# ML estimates for possibly hypothetical materials (not first-principles results)

- Sc9SrH7Se18 (P4/mbm, No. 127), Sc_H–H_Sc double antisite, charge: 0: ML-r2SCAN+rVV10 energy to exchange two nearby atoms 2.3 eV